Read every value below as a machine-learned estimate of what the stated method would give, not as a calculation or measurement. Some random noise has been added.

If you need the relaxed film-substrate work of separation for a layer of AgMg(110) on a substrate of Mg-ended MgB2(0001) with sulfur at 0.58 monolayer coverage sandwiched between them (remark: not checked against measurements), ML-estimated r2SCAN gives 1.7 J m-2.
In this work, the total neutral-cluster binding energy for the InNV cluster in diamond-cubic Ge (Fd-3m) at the ML-estimated HSE06 level is 2.9 eV.
System: La(111) on B-ended Ta2B(001) with chlorine impurities at 4.5e14 cm⁻² between them (remark: not checked against measurements); functional: ML-estimated r2SCAN; work of separation: 2.07 J m-2.
Result for Ru on Ti's site next to interstitial Pt in anatase TiO2 (I41/amd), ML-estimated HSE06 level, binding energy (positive if they attract) (between neutral defects): about 3.1 eV.
